Machine-learning estimates, not calculations

We ran ML-predicted HSE06 on a nearest-neighbor Mg_Hf–Te_O pair in m-HfO2 (remark: shallow levels aren't counted) and found that its transition level above valence band (0/-2) is 2.72 eV.
We ran ML-predicted HSE06 on a nearest-neighbor Mg_C–H_i pair in 3C-SiC in F-43m (remark: shallow levels aren't counted) and found that its transition level above valence band (0/-1) is 1.25 eV.